These calculated values have been blurred a little, so none is exact.

The value we adopt for the approximate PBE0 transition level above valence band (0/-1) of the B-Y pair (B$_{Al}$–Y$_{Al}$) in 2H-AlN is 5.75 eV.
Estimated hole barrier from the first layer into the second for ZnTe/Hg0.0625Cd0.9375Se0.875Te0.125 on ZnTe(001) (approximate HSE06 + SOC): 0.78 eV.
The approximate HSE06 number for the segregation energy (from the interior of In0.5Al0.5As) of Te in place of As or P at the interface of In0.5Al0.5As on InP(001) (1.43×10¹⁴ per cm²) is 0.02 eV.
For the binding energy (positive if they attract) (between neutral defects) for the As–vacancy pair (E center) (As$_{Ge}$–v$_{Ge}$) in diamond-cubic Ge (Fd-3m), the approximate HSE06 value is 1.4 eV.
As for the Si-H pair (Si$_{B}$–H$_{i}$) in zinc-blende BN, the binding energy (positive if they attract) (Si_B(+1) + H_i(-1) → Si_B–H_i(0)) with approximate HSE06 comes out at 2.4 eV.
Entry for vacancy-mediated Mn diffusion on the Ni sublattice in NiSi$_2$ (Fm-3m, fluorite-type) (remark: The final single points moved r2SCAN's barrier by +0.35 eV, so it depends on the k-points, or on which electronic state a run finds; In r2SCAN the search met a form with two or more host atoms on other elements' sites, 1.5 eV under the path's top; The r2SCAN search in 96 sites also met a path whose top is at only about 3.0 eV): approximate r2SCAN top of the highest hop in which the guest moves = 3.61 eV.
[approximate r2SCAN+rVV10] The work of separation for a film of NbP(103) [I4$_1$md] on Sb(0001) [R-3m] is 0.43 J/m².
The short answer is that the approximate r2SCAN with hybrid band edges hole barrier for the interface between Ho$_2$Ti$_2$O$_7$ and 4H-SiC (remark: a learned potential made the glass; 4f levels left out) is 2.14 eV.
The approximate r2SCAN prediction for the transition level above valence band (+2/0) of the Y-O pair (Y$_{La}$–O$_{i}$) in hexagonal La$_2$O$_3$ is about 0.0 eV.
With exchange and correlation described by approximate HSE06, the segregation energy (from the interior of GaAs) for the C-on-As substitutional defect at the interface of Al$_{0.5}$Ga$_{0.5}$As on (001)-oriented GaAs (1.56 x 10^14 cm^-2) is about -0.12 eV.
In this work, the binding energy (positive if they attract) (Al_Zr(-1) + v_O(+2) → Al_Zr–v_O(+1)) for Al on Zr's site next to a vacancy of O in HfZrO4 (Pc, an ordered alloy) at the approximate r2SCAN level is about 1.0 eV.
At the approximate r2SCAN level, the upper bound on the migration barrier (in all three dimensions) for Be migration by the interstitial mechanism in InGaAs2 (P-4m2, ordered zinc-blende, charge +2) is 0.9 eV.
System: the Sb dopant occupying Si site 1 in layer 3 of an amorphous Ti$_{0.50}$(Si,Ge)0.50 contact to Si$_{0.5}$Ge$_{0.5}$ (3 Ge and 1 Si nearest neighbors, sample 7); functional: approximate r2SCAN (VASP, relaxed); shift of the electron barrier: -0.92 eV.
Our approximate r2SCAN estimate of the activation energy of diffusion for vacancy-mediated Pt diffusion on the Nb sublattice in Nb (Im-3m, bcc) is 4.26 eV.
